{"formula": "cubic Au-Pt-Ir-Sn compound AuPtIrSn", "sg": "F4̄3m", "xc": "ML-DFT-r2SCAN", "ħω of the lowest plasmon [eV]": 17}
{"formula": "monoclinic Sc₂GePt₂Au₃", "sg": "P2₁", "xc": "ML-DFT-r2SCAN", "ħω of the lowest plasmon [eV]": 12}
{"formula": "orthorhombic Rh-Au-Ga compound RhAuGa₄", "sg": "Imma", "xc": "ML-DFT-r2SCAN", "ħω of the lowest plasmon [eV]": 15}
{"formula": "tetragonal tungsten manganese aluminum silicide WMn₂Al₂Si₄", "sg": "I4/mmm", "xc": "ML-DFT-r2SCAN", "ħω of the lowest plasmon [eV]": 21}
{"formula": "tetragonal Zr-Mg-Rh-Ga compound Zr₅Mg₂Rh₂Ga", "sg": "P4/mbm", "xc": "ML-DFT-r2SCAN", "ħω of the lowest plasmon [eV]": 15}
{"formula": "monoclinic Ta-La compound Ta₅La₃", "sg": "C2/m", "xc": "ML-DFT-r2SCAN", "ħω of the lowest plasmon [eV]": 14}
{"formula": "tetragonal vanadium scandium silicide VSc₂Si", "sg": "P4₂/mmc", "xc": "ML-DFT-r2SCAN", "ħω of the lowest plasmon [eV]": 16}
{"formula": "monoclinic nickel calcium yttrium oxide Ni₂CaYO₄", "sg": "P2/m", "xc": "ML-DFT-r2SCAN", "ħω of the lowest plasmon [eV]": 3}
{"formula": "monoclinic Rh₄AgNbTiSr", "sg": "Cm", "xc": "ML-DFT-r2SCAN", "ħω of the lowest plasmon [eV]": 10}
{"formula": "Cs2KIn4B4N4", "sg": "Cm", "xc": "ML-r2SCAN+rVV10", "ħω of the lowest plasmon [eV]": 6}
{"formula": "tetragonal Al-Zn-Ni-Sn compound Al₂ZnNi₄Sn", "sg": "P4/mmm", "xc": "ML-DFT-r2SCAN", "ħω of the lowest plasmon [eV]": 17}
{"formula": "rhombohedral La₈SiTe₃S₃", "sg": "R3̄m", "xc": "ML-r2SCAN+rVV10", "ħω of the lowest plasmon [eV]": 12}